compound, method, remark, contact angle (CA) [°]
Sb (0001)–MgB-terminated aluminium diboride-structured MgB2 (10−14) interface, ML-r²SCAN+rVV10, this method failed a lab check, 1
TiAl (101)–B-terminated aluminium diboride-structured VB2 (0001) interface, ML-r²SCAN+rVV10, this method failed a lab check, 1
Pb(001) on RuO2(110) (rutile structure), ML-r²SCAN+rVV10, this method failed a lab check, 0
K (110)–fluorite-structured ThO2 (111) interface, ML-r²SCAN+rVV10, this method failed a lab check, 26
CuZn (110)–rutile-structured IrO2 (101) interface, ML-r²SCAN+rVV10, this method failed a lab check, 61
RuAl(110) on B-ended ZrB2(0001) (aluminium diboride structure), ML-r²SCAN+rVV10, this method failed a lab check, 32
Pt3Sn (111)–MnP-structured PtSi (111) interface, ML-r²SCAN+rVV10, this method failed a lab check, 46
NiAl(110) on LiCl(001) (rock salt structure), ML-r²SCAN+rVV10, this method failed a lab check, 151
Pb (111)–calcite-structured CaCO3 (10−14) interface, ML-r²SCAN+rVV10, this method failed a lab check, 105
NiAl (110)–β-YF3-structured YF3 (010) interface, ML-r²SCAN+rVV10, this method failed a lab check, 145
Be (0001)–orthorhombic perovskite-structured CaSnO3 (001) interface, ML-r²SCAN+rVV10, this method failed a lab check, 82
Ir (001)–molybdenum disilicide-structured MoSi2 (101) interface, ML-r²SCAN+rVV10, this method failed a lab check, 59
Rh (111)–ζ-Fe2N-structured Mo2C (111) interface, ML-r²SCAN+rVV10, this method failed a lab check, 54
Hf (0001)–rutile-structured SnO2 (100) interface, ML-r²SCAN+rVV10, this method failed a lab check, 15
Co (0001)–X2 oxyorthosilicate-structured Y2SiO5 (−111) interface, ML-r²SCAN+rVV10, this method failed a lab check, 122
Sb(0001) on ZrO2(110) (polar orthorhombic hafnia structure), ML-r²SCAN+rVV10, this method failed a lab check, 42
NiAl (110)–V-terminated A15-structured V3Si (111) interface, ML-r²SCAN+rVV10, this method failed a lab check, 43
Rh(111) on Pt2Si(112) (ThH2 structure), ML-r²SCAN+rVV10, this method failed a lab check, 63
TiAl (101)–rock salt-structured ZrN (110) interface, ML-r²SCAN+rVV10, this method failed a lab check, 54
NiAl (110)–TiSi2 (111) (C54 type) interface, ML-r²SCAN+rVV10, this method failed a lab check, 76
Rh (111)–rock salt-structured ZrC (110) interface, ML-r²SCAN+rVV10, this method failed a lab check, 37
Ca(111) on Y-ended YB2(0001) (aluminium diboride structure), ML-r²SCAN+rVV10, this method failed a lab check, 2
Pt (111)–CuAl2-structured Ta2Si (101) interface, ML-r²SCAN+rVV10, this method failed a lab check, 0
Rh (001)–C40-structured TaSi2 (11−21) interface, ML-r²SCAN+rVV10, this method failed a lab check, 38
Au (111)–anti-rutile-structured Ti2N (101) interface, ML-r²SCAN+rVV10, this method failed a lab check, 1
Sb (0001)–Sr-terminated orthorhombic perovskite-structured SrHfO3 (101) interface, ML-r²SCAN+rVV10, this method failed a lab check, 69
Fe (110)–B-terminated aluminium diboride-structured HfB2 (0001) interface, ML-r²SCAN+rVV10, this method failed a lab check, 21
Ca (111)–C-terminated antiperovskite-structured Ti3AlC (111) interface, ML-r²SCAN+rVV10, this method failed a lab check, 0
Cu (111)–rutile-structured MgF2 (110) interface, ML-r²SCAN+rVV10, this method failed a lab check, 135
Pt (001)–TaN-terminated ε-Fe2N-structured Ta2N (11−21) interface, ML-r²SCAN+rVV10, this method failed a lab check, 13
Ag(111) on IrO2(110) (rutile structure), ML-r²SCAN+rVV10, this method failed a lab check, 63
RuAl (110)–ilmenite-structured ZnTiO3 (0001) interface, ML-r²SCAN+rVV10, this method failed a lab check, 121